formula & theory & remark & result \\
\hline
amorphous In44Sn35Ga13Al8 oxide & ML-DFT-r2SCAN & a learned potential made the glass & static dielectric constant 14.7 \\
PdBi$_{2}$/monolayer PtS$_{2}$ junction & ML-r2SCAN+rVV10 with HSE06 band edges & this method failed a lab check & electron barrier 0.61 eV \\